Estimates, from a fitted model

Each compound, then its ML-estimated highest phonon frequency [cm^-1]
SrLiGa3N4 | 780
CaIr0.75Rh0.25O3 | 680
CdV2O5 | 940
cubic La2FeS4 (Fd-3m) | 350
Nd2(CrO4)3 | 980
Mg0.994Cr3.17B0.003O2.831 | 570
ScZr3C4 | 590
LiVOF4 | 990
Zn0.3Mn2.7O4 | 670
tetragonal S0.03Na0.97As2 (I4/mmm) | 300
B2Mo3O12 | 1200
Ba9Mn2Te9 | 150
CsYS2 | 280
Rb2Pd0.5Pt0.5C2 | 1900
TeSbCl | 220
SnBrO | 600